Machine-learning estimates, not calculations

tetragonal BaS3 (001)/tetragonal RuIn3 (001) interface by estimated r2SCAN+rVV10 -> work of separation 1.26 J m⁻²
cubic YPt3 (111)/orthorhombic Ca2SiO4 (010) interface by estimated r2SCAN+rVV10 (remark: this method failed a lab check: work of separation) -> work of separation 1.42 J m⁻²
trigonal Ti3O (0001)/α-Ga (001) interface by estimated r2SCAN+rVV10 -> work of separation 3.47 J m⁻²
Pm-3m MgPd(100) on P42/n Zr3Ge(100) by estimated r2SCAN+rVV10 -> work of separation 3.71 J m⁻²
α-W (100)/tetragonal HfSiS (001) interface by estimated r2SCAN+rVV10 -> work of separation 2.46 J m⁻²
B2 HoMg (100)/tetragonal Rb2HgO2 (001) interface by estimated r2SCAN+rVV10 (remark: this method failed a lab check: work of separation) -> work of separation 0.97 J m⁻²
hexagonal Co (10-10)/monoclinic Hf2Te (001) interface by estimated r2SCAN+rVV10 -> work of separation 2.09 J m⁻²
cubic Laves phase PrPt2 (111)/C15 YRh2 (111) interface by estimated r2SCAN+rVV10 -> work of separation 4.24 J m⁻²